# Neural-network predictions for known or invented materials

We ran ML-r²SCAN on InP (100) contacted by CoAl and found that its interfacial energy γ is 1.2 J m-2.